Output of a DFT surrogate for known or invented materials

Compound, Method, Shortest film–substrate distance [Å]
WB2(0001) [P6_3/mmc] grown on MnF2(101) [P4_2/mnm], ML-r²SCAN+rVV10, 2.07
Ta(111) [Im-3m] grown on AgYTe2(101) [P-42_1m], ML-r²SCAN+rVV10, 2.73
CuAu3(110) [Pm-3m] grown on Al2O3(01-12) [R-3c], ML-r²SCAN+rVV10, 2.03
PrH2(110) [Fm-3m] grown on Ti3Se4(10-10) [P6_3/m], ML-r²SCAN+rVV10, 1.86
YH2(111) [Fm-3m] grown on WSe2(0001) [P6_3/mmc], ML-r²SCAN+rVV10, 2.87
Zr2InN(0001) [P6_3/mmc] grown on Cr2AlC(0001) [P6_3/mmc], ML-r²SCAN+rVV10, 2.63
Bi4Se3(0001) [R-3m] grown on BaTe2(101) [I4/mcm], ML-r²SCAN+rVV10, 3.20
Mo(111) [Im-3m] grown on CaHI(001) [P4/nmm], ML-r²SCAN+rVV10, 2.87
Ta2N(10-10) [P-31m] grown on Er(0001) [P6_3/mmc], ML-r²SCAN+rVV10, 2.31
P63/mmc Mo2GaC(0001) on Fm-3m BaTe(100), ML-r²SCAN+rVV10, 2.83
InSb(100) [F-43m] grown on TiSi2(010) [Cmcm], ML-r²SCAN+rVV10, 2.69
RbAlF4(100) [P4/mbm] grown on Cu2ZnSiS4(110) [Pmn2_1], ML-r²SCAN+rVV10, 2.18
Co2Si(100) [Pnma] grown on Ag2O(100) [Pn-3m], ML-r²SCAN+rVV10, 1.74
"F-43m ZnS(110) on P213 FeSi(110), fit 3", ML-r²SCAN+rVV10, 2.18
"Fe2B(001) [I4/mcm] grown on Cu(100) [Fm-3m], fit 3", ML-r²SCAN+rVV10, 2.14
P63/mmc Mg(10-11) on R-3m CaIn2As2(10-14), ML-r²SCAN+rVV10, 2.69